A fitted model's guesses for real and hypothetical materials (not simulated directly).

[ML-r²SCAN+rVV10 with HSE06 band edges] Bi(0001) on KBr(110) (rock salt structure): n-type Schottky barrier height = 2.74 eV
[ML-DFT (r2SCAN)] YO(OH) (Pmn21), (001) surface: E_vac − E_VBM = 4.97 eV